Learned estimates of DFT results for real and hypothetical materials (not calculations)

At the ML-r2SCAN level, Cu2Al2TeS3 in C2 shows a phonon cutoff frequency of 466 cm-1.

At the ML-r2SCAN level, PdZn in #123 shows a phonon cutoff frequency of 230 cm-1.

According to ML-r2SCAN, IrSe2 in Pnnm has a phonon cutoff frequency of 254 cm-1.

According to ML-r2SCAN+U, SrTa10O15 in Cmce has a phonon cutoff frequency of 748 cm-1.

At the ML-r2SCAN level, Sr₅Zn₂C₄ in #130 shows a phonon cutoff frequency of 1354 cm-1.

At the ML-r2SCAN+U level, CsMn₂P₆O₁₈ in #19 shows a phonon cutoff frequency of 1350 cm-1.

According to ML-r2SCAN, AlSiBiO5 in P21/c has a phonon cutoff frequency of 1056 cm-1.

According to ML-r2SCAN, CdAg₂GeBi₆Se₁₁S₂ in #8 has a phonon cutoff frequency of 322 cm-1.

According to ML-r2SCAN, Ba3Be3H13C13N17 in Pbca has a phonon cutoff frequency of 3397 cm-1.

According to ML-r2SCAN+U, Ba₃PtTi₂O₉ in #186 has a phonon cutoff frequency of 778 cm-1.

According to ML-r2SCAN, Sr₂NiN₂ in #139 has a phonon cutoff frequency of 831 cm-1.

According to ML-r2SCAN+rVV10, MnSbS₂Br in #62 has a phonon cutoff frequency of 333 cm-1.

At the ML-r2SCAN+U level, LiCrGe₂O₆ in #15 shows a phonon cutoff frequency of 932 cm-1.

At the ML-r2SCAN level, ScSnO₃ in #162 shows a phonon cutoff frequency of 704 cm-1.

According to ML-r2SCAN, AlMo(NH₃)₂(BH₄)₃ in #176 has a phonon cutoff frequency of 3089 cm-1.

According to ML-r2SCAN+rVV10, AlOBr in #129 has a phonon cutoff frequency of 809 cm-1.

According to ML-r2SCAN, MgB₂ in #191 has a phonon cutoff frequency of 856 cm-1.

At the ML-r2SCAN+U level, GdMnO₃ in #62 shows a phonon cutoff frequency of 649 cm-1.

According to ML-r2SCAN, Th₂N₂S in #6 has a phonon cutoff frequency of 633 cm-1.

According to ML-r2SCAN, In3GdO6 in Cmc21 has a phonon cutoff frequency of 646 cm-1.

At the ML-r2SCAN level, La2SiO4Se in Pbcm shows a phonon cutoff frequency of 988 cm-1.

According to ML-r2SCAN, Na₅Co₂S₄Br in #107 has a phonon cutoff frequency of 345 cm-1.

At the ML-r2SCAN level, LiCN₂H in #57 shows a phonon cutoff frequency of 3480 cm-1.

At the ML-r2SCAN level, BaPtSi₂Se₆ in #15 shows a phonon cutoff frequency of 488 cm-1.

At the ML-r2SCAN+rVV10 level, AlTeO3 in P21/c shows a phonon cutoff frequency of 900 cm-1.

According to ML-r2SCAN, SrZr₃Ti₂O₁₁ in #1 has a phonon cutoff frequency of 830 cm-1.

At the ML-r2SCAN+U level, Sr₂CrO₄ in #14 shows a phonon cutoff frequency of 829 cm-1.

According to ML-r2SCAN, K5H3S5O14 in C2/m has a phonon cutoff frequency of 3138 cm-1.

According to ML-r2SCAN, CaZnGe₂O₆ in #15 has a phonon cutoff frequency of 894 cm-1.

At the ML-r2SCAN level, TiGe₆Pt in #198 shows a phonon cutoff frequency of 281 cm-1.

At the ML-r2SCAN level, VO(PO₄) in #85 shows a phonon cutoff frequency of 1234 cm-1.

According to ML-r2SCAN, CaRu₂ in #194 has a phonon cutoff frequency of 258 cm-1.